Machine-learning estimates, not calculations

surrogate r²SCAN+rVV10 gives P63/mmc Lu(0001) on P42/mnm IrO2(110) an interface separation energy of 6.08 J/m^2.
surrogate r²SCAN+rVV10 gives P63/mmc Ti2InN(0001) on P3121 GeO2(10-10) (remark: this method failed a lab check: work of separation) an interface separation energy of 4.47 J/m^2.
surrogate r²SCAN+rVV10 predicts that a Ni(111)/WB(112) (α-MoB structure) stack (remark: this method has passed no lab check, and failed one on pairs that react) has a work of interfacial separation per unit area of 4.49 J/m^2.
surrogate r²SCAN+rVV10 predicts that trigonal NiTe2(0001)/orthorhombic ZrSi2(001) has an interface separation energy of 1.08 J/m^2.
surrogate r²SCAN+rVV10 predicts that Fd-3m CoCr2O4(110) on R-3m RbTbS2(10-14) has an interface separation energy of 0.96 J/m^2.
surrogate r²SCAN+rVV10 gives orthorhombic PdP2O6(010)/tetragonal AuBr(001) an interface separation energy of 0.21 J/m^2.
surrogate r²SCAN+rVV10 gives tetragonal Ti5Se4(100)/cubic ZnAl2S4(110) (remark: this method failed a lab check: work of separation) an interface separation energy of 0.61 J/m^2.
surrogate r²SCAN+rVV10 predicts that cubic NdZn(110)/cubic K2O(110) (remark: this method failed a lab check: work of separation) has an interface separation energy of 1.39 J/m^2.
surrogate r²SCAN+rVV10 predicts that orthorhombic RuB2(100)/cubic InSb(110) (remark: this method failed a lab check: work of separation) has an interface separation energy of 1.35 J/m^2.
surrogate r²SCAN+rVV10 gives a Co(0001)/ThO2(110) (fluorite structure) stack (remark: this method failed a lab check: a work of adhesion's change between two substrates) a work of interfacial separation per unit area of 1.09 J/m^2.
surrogate r²SCAN+rVV10 predicts that orthorhombic Pd3B(001)/tetragonal CuBSe2(101) (remark: this method failed a lab check: work of separation) has an interface separation energy of 1.61 J/m^2.
surrogate r²SCAN+rVV10 gives cubic K(111)/rhombohedral KPrO2(0001) (remark: this method failed a lab check: work of separation) an interface separation energy of 0.29 J/m^2.
surrogate r²SCAN+rVV10 gives P63/mmc Co(10-11) on P63/mmc TiSe(10-10) an interface separation energy of 2.75 J/m^2.
surrogate r²SCAN+rVV10 predicts that W(100) [Im-3m]/hexagonal CrSi2(10-10) (remark: this method failed a lab check: work of separation) has an interface separation energy of 5.28 J/m^2.
surrogate r²SCAN+rVV10 gives hexagonal Be(10-10)/trigonal Hf2N2S(01-11) (remark: this method failed a lab check: work of separation) an interface separation energy of 1.48 J/m^2.
surrogate r²SCAN+rVV10 gives Pm-3m SrHg(111) on Fm-3m Fe3Al(100) an interface separation energy of 1.96 J/m^2.
surrogate r²SCAN+rVV10 gives cubic TbMg(100)/cubic TbHg(111) an interface separation energy of 2.22 J/m^2.
surrogate r²SCAN+rVV10 gives a Hf(0001)/TiSi-ended Ti5Si3(10−11) (Mn5Si3 structure) stack (remark: this method has passed no lab check, and failed one on pairs that react) a work of interfacial separation per unit area of 3.55 J/m^2.
surrogate r²SCAN+rVV10 predicts that GaSe(0001) [P63/mmc]/trigonal PbSb2O6(10-11) has an interface separation energy of 0.26 J/m^2.
surrogate r²SCAN+rVV10 gives orthorhombic YGe3(010)/tetragonal FePd(101) an interface separation energy of 3.1 J/m^2.
surrogate r²SCAN+rVV10 predicts that cubic Pd(111)/hexagonal Pd2Si(11-21) has an interface separation energy of 3.89 J/m^2.
surrogate r²SCAN+rVV10 predicts that a TiN(001)/SrO(001) (rock salt structure) stack (remark: this method failed a lab check: a work of adhesion's change between two substrates) has a work of interfacial separation per unit area of 0.81 J/m^2.
surrogate r²SCAN+rVV10 gives orthorhombic NbB(010)/trigonal SrMg2Sb2(0001) (remark: this method failed a lab check: work of separation) an interface separation energy of 2.03 J/m^2.
surrogate r²SCAN+rVV10 predicts that cubic CoGa(110)/rhombohedral KLaTe2(11-20) (remark: this method failed a lab check: work of separation) has an interface separation energy of 0.98 J/m^2.
surrogate r²SCAN+rVV10 predicts that tetragonal CoPt(001)/tetragonal NdOBr(001) (remark: this method failed a lab check: work of separation) has an interface separation energy of 0.6 J/m^2.
surrogate r²SCAN+rVV10 predicts that hexagonal BeO(11-20)/cubic NaI(100) has an interface separation energy of 0.29 J/m^2.
surrogate r²SCAN+rVV10 gives tetragonal CoGa3(001)/cubic BaMoO3(100) an interface separation energy of 2.21 J/m^2.
surrogate r²SCAN+rVV10 gives Ir(111) on Hf-ended HfB2(0001) (aluminium diboride structure) (remark: this method has passed no lab check, and failed one on pairs that react) a work of interfacial separation per unit area of 6.21 J/m^2.
surrogate r²SCAN+rVV10 gives an In(101)/TiAl-ended Ti3AlC(111) (antiperovskite structure) stack (remark: this method has passed no lab check, and failed one on pairs that react) a work of interfacial separation per unit area of 2.5 J/m^2.
surrogate r²SCAN+rVV10 predicts that tetragonal PdHg(110)/cubic NiSi2(111) has an interface separation energy of 2.14 J/m^2.
surrogate r²SCAN+rVV10 predicts that a NiAl(110)/MoN-ended MoN(11−20) (δ-MoN structure) stack (remark: this method has passed no lab check, and failed one on pairs that react) has a work of interfacial separation per unit area of 2.8 J/m^2.
surrogate r²SCAN+rVV10 gives hexagonal CrSb(0001)/cubic SrPd2(111) an interface separation energy of 1.71 J/m^2.